Predictions of a model fitted to DFT for possibly hypothetical materials (not first-principles results).

an ML model of a dielectric-dependent hybrid + spin-orbit coupling predicts that a La₀.₅Bi₀.₅Sc₀.₅In₀.₅O₃/Pb₀.₅Sr₀.₅HfO₃ heterostructure on PbHf₀.₇₅Sn₀.₂₅O₃(001) (remark: this method failed a lab check) has an electron barrier from the first layer into the second of 0.45 eV.
ML-r2SCAN predicts that a pair of B_Hf and Hf_B antisite defects in Hf₂B₂O₇ (space group P1̄, No. 2) (charge: 0) has an energy to exchange two nearby atoms of 4.25 eV.